Machine-learning estimates, not calculations

When a tetragonal platinum(II) sulfide (100)/cubic boron nitride (110) junction is calculated with surrogate r²SCAN+rVV10, the interfacial work of separation is 1.19 J/m².
When a cubic scandium trialuminide (111)/rhombohedral La4Ti3O12 (0001) junction is calculated with surrogate r²SCAN+rVV10 (remark: this method failed a lab check: work of separation), the interfacial work of separation is 1.74 J/m².
When niobium pentoxide (111) (B-type pentoxide structure) with a ruthenium aluminide (110) overlayer is calculated with surrogate r²SCAN+rVV10 (remark: this method failed a lab check: a work of adhesion's change between two substrates), the interfacial work of separation is 1.45 J/m².
We ran surrogate r²SCAN+rVV10 on an orthorhombic palladium monogermanide (011)/tetragonal bismuth oxyfluoride (001) junction (remark: this method failed a lab check: work of separation) and found that its interfacial work of separation is 0.45 J/m².
We ran surrogate r²SCAN+rVV10 on a fcc platinum (111)/Mn5Si3-type Y5Si3 (10-10) junction and found that its interfacial work of separation is 4.63 J/m².
When Fe(110) on WSi2(001) (molybdenum disilicide structure) is calculated with surrogate r²SCAN+rVV10 (remark: this method has passed no lab check, and failed one on pairs that react), the interfacial work of separation is 4.27 J/m².
We ran surrogate r²SCAN+rVV10 on a fcc gold (100)/cubic antiperovskite potassium auride oxide (100) junction (remark: this method failed a lab check: work of separation) and found that its interfacial work of separation is 0.99 J/m².
When a tantalum nitride (10-10) (P-62m)/orthorhombic barium iodide (101) junction is calculated with surrogate r²SCAN+rVV10 (remark: this method failed a lab check: work of separation), the interfacial work of separation is 1.2 J/m².
We ran surrogate r²SCAN+rVV10 on an orthorhombic ruthenium diphosphide (010)/monoclinic indium niobate (010) junction and found that its interfacial work of separation is 1.31 J/m².
We ran surrogate r²SCAN+rVV10 on P4/mmm TaRu(110) on P-6m2 MoP(0001) and found that its interfacial work of separation is 5.5 J/m².
We ran surrogate r²SCAN+rVV10 on Fm-3m TbAs(100) on Im-3m Li(100) and found that its interfacial work of separation is 1.36 J/m².
We ran surrogate r²SCAN+rVV10 on a perovskite potassium magnesium hydride (110)/orthorhombic OsAs2 (010) junction and found that its interfacial work of separation is 1.72 J/m².
We ran surrogate r²SCAN+rVV10 on a cubic V3Sb (100)/monoclinic bismuth vanadate (110) junction (remark: this method failed a lab check: work of separation) and found that its interfacial work of separation is 2.06 J/m².
We ran surrogate r²SCAN+rVV10 on dimolybdenum carbide (110) (ζ-Fe2N structure) with a rhodium (111) overlayer (remark: this method has passed no lab check, and failed one on pairs that react) and found that its interfacial work of separation is 4.66 J/m².
We ran surrogate r²SCAN+rVV10 on a CsCl-type PrCd (100)/cubic Ca3SnO (110) junction (remark: this method failed a lab check: work of separation) and found that its interfacial work of separation is 1.32 J/m².
When a tetragonal iron platinum (100)/cubic SrPd2 (111) junction is calculated with surrogate r²SCAN+rVV10, the interfacial work of separation is 2.28 J/m².
We ran surrogate r²SCAN+rVV10 on a cubic scandium antimonide (100)/cubic scandium trialuminide (110) junction and found that its interfacial work of separation is 1.63 J/m².
When Al(001) on TiC(001) (rock salt structure) is calculated with surrogate r²SCAN+rVV10 (remark: this method has passed no lab check, and failed one on pairs that react), the interfacial work of separation is 1.97 J/m².
When an orthorhombic BaB2Se6 (001)/tetragonal silver gallium sulfide (101) junction is calculated with surrogate r²SCAN+rVV10, the interfacial work of separation is 0.29 J/m².
We ran surrogate r²SCAN+rVV10 on Ia-3 Dy2O3(110) on Fm-3m K2Pt(110) and found that its interfacial work of separation is 0.96 J/m².
We ran surrogate r²SCAN+rVV10 on a CsCl-type HoHg (111)/rhombohedral MgAl2Se4 (0001) junction (remark: this method failed a lab check: work of separation) and found that its interfacial work of separation is 0.94 J/m².
When an α-W (110)/rutile ruthenium dioxide (100) junction is calculated with surrogate r²SCAN+rVV10, the interfacial work of separation is 4.91 J/m².
We ran surrogate r²SCAN+rVV10 on a cubic thorium mononitride (100)/rhombohedral SnSb2Te4 (0001) junction (remark: this method failed a lab check: work of separation) and found that its interfacial work of separation is 1.39 J/m².
We ran surrogate r²SCAN+rVV10 on a L12 ThRh3 (111)/hcp thallium (10-10) junction and found that its interfacial work of separation is 2.2 J/m².
When a monoclinic tantalum triselenide (10-1)/orthorhombic dimolybdenum carbide (101) junction is calculated with surrogate r²SCAN+rVV10, the interfacial work of separation is 2.15 J/m².
When a cubic iron (110)/hexagonal lanthanum fluoride selenide (10-14) junction is calculated with surrogate r²SCAN+rVV10 (remark: this method failed a lab check: work of separation), the interfacial work of separation is 1.6 J/m².
We ran surrogate r²SCAN+rVV10 on a hexagonal Mo2GaC (0001)/D03 triiron silicide (110) junction and found that its interfacial work of separation is 5.23 J/m².
When I-42d CuPN2(101) on R-3m CuInO2(01-12) is calculated with surrogate r²SCAN+rVV10, the interfacial work of separation is 1.12 J/m².
We ran surrogate r²SCAN+rVV10 on a tetragonal Nb5Ge3 (110)/γ-AgI (110) junction (remark: this method failed a lab check: work of separation) and found that its interfacial work of separation is 1.69 J/m².
We ran surrogate r²SCAN+rVV10 on Fm-3m ScB12(111) on Pnnm RuP2(010) (remark: this method failed a lab check: work of separation) and found that its interfacial work of separation is 3.14 J/m².
When a cubic iridium (110)/cubic cobalt monosilicide (110) junction is calculated with surrogate r²SCAN+rVV10, the interfacial work of separation is 4.5 J/m².
We ran surrogate r²SCAN+rVV10 on a monoclinic molybdenum dioxide (10-1)/rhombohedral Zr3O (0001) junction and found that its interfacial work of separation is 4.02 J/m².